BL PaTe3; ML-r2SCAN+rVV10 (remark: this method failed a lab check); separation work: 0.358 J/m²
β-Co, isolated Al solute atom; ML-r2SCAN meta-GGA; ΔH_sol (elemental solute reference): -0.96 eV
BHgIr2Mg6Ra in R-3m, #166; ML-r2SCAN meta-GGA; plasma energy ħω_p: 3.46 eV
CoLiSn in P21/m, #11; ML-r2SCAN meta-GGA; G: 32.9 GPa